Surrogate-model predictions

estimated r2SCAN+rVV10 predicts that Fm-3m ThP(100) on Pm-3m SrMg(110) has a work of interfacial separation of 1.2 J/m2.

estimated r2SCAN+rVV10 predicts that a cubic Ti3InN(111)/cubic Nb3Sn(110) junction has a work of interfacial separation of 3.7 J/m2.

estimated r2SCAN+rVV10 predicts that a cubic TiRu(100)/rhombohedral TlBiS2(0001) junction (remark: this method failed a lab check: work of separation) has a work of interfacial separation of 1.1 J/m2.

estimated r2SCAN+rVV10 predicts that an orthorhombic RbO(011)/tetragonal AgAlSe2(103) junction has a work of interfacial separation of 0.4 J/m2.